Estimates for ideal, clean interfaces

Formula; Theory; Remark; Work of separation W_sep [J/m2]
Zr2Si(101) [I4/mcm]/Sr3BiN(100) [Pm-3m]; surrogate r²SCAN+rVV10; this method failed a lab check: work of separation; 1.6
CdZnTe2(112) [P-4m2] [zincblende (110)]/MgI2(0001) [P-3m1]; surrogate r²SCAN+rVV10; -; 0.2
ScPtSb(110) [F-43m]/Ga2Se3(010) [Cc]; surrogate r²SCAN+rVV10; -; 1.2
ZrN(100) [Fm-3m]/TmIn3(111) [Pm-3m]; surrogate r²SCAN+rVV10; -; 1.6
Os(10-10) [P63/mmc]/AlTaO4(001) [Pbcn]; surrogate r²SCAN+rVV10; this method failed a lab check: work of separation; 1.8
Hf5Si3(0001) [P63/mcm]/BeTe(111)A [F-43m]; surrogate r²SCAN+rVV10; this method failed a lab check: work of separation; 2.7
Sc2C(0001) [P-3m1]/ZnTiO3(10-14) [R-3]; surrogate r²SCAN+rVV10; this method failed a lab check: work of separation; 3
Ta2C(01-11) [P-3m1]/BaNiO3(10-10) [P63/mmc]; surrogate r²SCAN+rVV10; this method failed a lab check: work of separation; 3
BaMoO4(001) [I41/a]/SrZrO3(110) [Pm-3m]; surrogate r²SCAN+rVV10; -; 1
Zr3Te(110) [I-4]/Nb(110) [Im-3m]; surrogate r²SCAN+rVV10; -; 3.8
R-3c GaF3(01-12) on P42/mnm MgSb2O6(101); surrogate r²SCAN+rVV10; -; 1.2
Ag(111) [Fm-3m]/CuBS2(103) [I-42d]; surrogate r²SCAN+rVV10; this method failed a lab check: work of separation; 0.9
Fm-3m NaH(100) on Pm-3m PbTiO3(110); surrogate r²SCAN+rVV10; -; 0.8
Ba2MgWO6(100) [Fm-3m]/CaSnO3(010) [Pnma]; surrogate r²SCAN+rVV10; -; 2.7
La2Zr2O7(110) [Fd-3m]/ScNiBi(110) [F-43m]; surrogate r²SCAN+rVV10; -; 0.8
Pm-3m TmTl(100) on P4/nmm CaHCl(001); surrogate r²SCAN+rVV10; this method failed a lab check: work of separation; 0.7
P63/mmc LaSeF(0001) on F-43m InP(111)A; surrogate r²SCAN+rVV10; -; 0.9
NbAs(103) [I41md]/MgTe(10-10) [P63mc]; surrogate r²SCAN+rVV10; this method failed a lab check: work of separation; 0.7
P63/mmc Ru(10-11) on Pm-3m HoTl(110); surrogate r²SCAN+rVV10; -; 3.7
RuAl(110) on a Sr-terminated SrMoO3(001) (cubic perovskite structure) substrate; surrogate r²SCAN+rVV10; this method has passed no lab check, and failed one on pairs that react; 1.2
Ba3MgNb2O9(0001) [P-3m1]/Sr3V2O8(0001) [R-3m]; surrogate r²SCAN+rVV10; -; 2
ThO2(110) [Fm-3m]/CsHgF3(110) [Pm-3m]; surrogate r²SCAN+rVV10; -; 1.1
P63mc GaN(11-20) on Pnnm InS(100); surrogate r²SCAN+rVV10; -; 0.8
ZrH2(101) [I4/mmm]/Se(10-10) [P3121]; surrogate r²SCAN+rVV10; this method failed a lab check: work of separation; 1.6